Machine-learning estimates, not calculations

crystal  functional  remark  W_sep [J/m^2]
P63/mmc Pm(0001) on P-6m2 InSe(0001)  ML-r²SCAN+rVV10  this method failed a lab check: work of separation  1.88
ZrTe5(010)/FePt(101)  ML-r²SCAN+rVV10  -  1.01
Ni(111) on Na2O(110) (antifluorite structure)  ML-r²SCAN+rVV10  this method failed a lab check: a work of adhesion's change between two substrates  1.3
Sr3SnO(110)/MgCu2(110)  ML-r²SCAN+rVV10  -  1.58
Au(111)/Ti2O3(0001)  ML-r²SCAN+rVV10  -  2.26
Pm-3m TiRu(110) on Fm-3m LaS(100)  ML-r²SCAN+rVV10  -  2.09
Rb2PtCl6(100)/SiO2(001) [I-42d]  ML-r²SCAN+rVV10  -  1.03
CrB4(001)/Li2CN2(101)  ML-r²SCAN+rVV10  this method failed a lab check: work of separation  0.91
Ag2F(01-11)/TiN(100)  ML-r²SCAN+rVV10  -  1.95
YPd3(100)/LuRh2(110)  ML-r²SCAN+rVV10  -  3.66
interface between AgMg(110) and Ta-terminated Ta2N(10−11)  ML-r²SCAN+rVV10  this method has passed no lab check, and failed one on pairs that react  2.95
C2/m Nb2Se(001) on P-3m1 Co2AlSi2(11-20)  ML-r²SCAN+rVV10  -  1.66